A fitted model's guesses for possibly hypothetical materials (not calculations)

When V_Sc^× in LaSc3O6 [Ia-3, No. 206] (Sc-rich) is calculated with ML-r²SCAN, the formation energy before geometry optimization is 15 eV. When Ba3PtIr [C2/m] is calculated with ML-r²SCAN, the 700–1350 nm absorption cross section per volume of a sphere in water in the small-particle limit is 8.1 μm²/μm³. We ran ML-r2SCAN+U on Ba2CoGe2O7 [C2/c, No. 15] (at 300 K) and found that its upper cut-off frequency enclosing 50% of the integrated spectral thermal conductivity κ(ω) is 41 cm-1. We ran ML-r2SCAN+rVV10 on GaSI [Pca21, No. 29] and found that its electron DOS effective mass is 0.5 m0.